Within ML-r2SCAN+rVV10, tetragonal potassium bisulfide (101) in I4/m, No. 87 is found to have a surface energy of 0.3 J/m2.

rhombohedral VCrC2 (10-14) in R-3m, No. 166 was studied in ML-r2SCAN, where its surface energy equals 1.4 J/m2.

orthorhombic ZnSiAsP (110) in I212121, No. 24 was studied in ML-r2SCAN+rVV10, where its surface energy equals 1.0 J/m2.

Within ML-r2SCAN+rVV10, monoclinic Sc2MnAlBi (211) in P2/m, No. 10 is found to have a surface energy of 1.2 J/m2.

Within ML-r2SCAN, orthorhombic SrAg5Al (101) in Pnma, No. 62 is found to have a surface energy of 0.9 J/m2.

Within ML-r2SCAN, hexagonal TmTa3Si2 (20-21) in P6/mmm, No. 191 is found to have a surface energy of 2.2 J/m2.

trigonal NaAgTc2O8 (11-22) in P-3m1, No. 164 was studied in ML-r2SCAN+U+rVV10, where its surface energy equals 0.3 J/m2.

orthorhombic Ag2Fe3Ir3 (212) in Pmmm, No. 47 was studied in ML-r2SCAN, where its surface energy equals 1.8 J/m2.

Within ML-r2SCAN, hexagonal YAuIn (10-10) in P-62m, No. 189 is found to have a surface energy of 1.3 J/m2.

Within ML-r2SCAN, the (101) surface of Ag2CuAsS4 in Pmn21 is found to have a surface energy of 0.2 J/m2.

Within ML-r2SCAN, orthorhombic Al8RhSe7 (010) in Cmmm, No. 65 is found to have a surface energy of 0.1 J/m2.

monoclinic Pd2P3S (10-1) in P21, No. 4 was studied in ML-r2SCAN+rVV10, where its surface energy equals 0.9 J/m2.

The (0001) surface of LaYGa2O6 in R3 was studied in ML-r2SCAN, where its surface energy equals 1.2 J/m2.

orthorhombic Zr2AuNiSi3 (170) in Cmcm, No. 63 was studied in ML-r2SCAN, where its surface energy equals 1.6 J/m2.

Within ML-r2SCAN, orthorhombic NaAlB4 (103) in Immm, No. 71 is found to have a surface energy of 1.4 J/m2.

trigonal Rh10Co3Ge11 (01-12) in P3, No. 143 was studied in ML-r2SCAN, where its surface energy equals 1.5 J/m2.